Estimates, from a fitted model

For each compound: ML-estimated electrical resistivity [μΩ cm]; ML-estimated average volume per atom [Å^3]; ML-estimated Debye temperature Θ_D [kelvin]; ML-estimated bulk modulus K [gigapascals]; ML-estimated formation energy [eV per atom]
Pt0.6Ag0.4 is 10 15.58 259 204 0.00
CeRh2P2 is 100 16.30 356 147 -1.17
Ti2Si is 39 15.60 591 141 -0.72
CeB6Ru12 is 90 12.06 429 279 -0.30
DyS0.93Ge0.833Sn0.147 (space group I4_1md, No. 109) is 110 21.3 293 81 -1.48
HfNiSi is 200 14.60 437 182 -0.90
ErCo2Cu2C is 70 12.84 323 151 -0.22
Cu6MgO8 is 90 11.64 395 141 -1.00
YZn3.75S1.25 is 50 18.37 335 77 -0.83
Ag2Ge3Ti is 76 17.20 296 103 -0.17
Si2NdAl4V is 62 17.41 454 100 -0.43
MgIr2C is 33 12.37 286 229 -0.21
MoPdOs2 is 19 14.40 426 314 -0.07
TaSiAu is 80 15.83 303 192 -0.31
LuAu2 (space group I4/mmm) is 12 19.46 219 121 -0.82
Y3Ni10C3B2 (space group P6/mmm, No. 191) is 51 11.87 418 174 -0.44
CeGeP2 is 130 22.0 318 75 -0.91
NdCo2B2C is 50 11.29 477 179 -0.44
Y0.01Sc0.99As is 71 20.5 389 86 -1.47
In0.6Sn0.4 is 26 27.1 135 42.2 -0.03
LaAsIr is 250 21.8 227 125 -1.08
NbHfPC is 50 13.97 504 222 -1.09
Pr(Sn3Ru)4 is 180 21.9 253 98 -0.29
LaRhO2 is 100 14.54 342 136 -2.43
V2RuSi is 37 13.07 542 224 -0.56
Nb4.4838V0.2862Te4 is 230 22.0 251 80 -0.46
CoS2Zr6 is 90 18.88 342 127 -0.94
HoMgAl is 90 22.9 352 63 -0.36
Cu3P5Ir9 is 69 13.70 267 228 -0.35
PPt is 52 15.71 266 186 -0.57
CaRu1.94Mo0.06Si2 is 62 16.88 375 123 -0.70
CaMn2Zn5Ge5 is 100 17.20 336 80 -0.19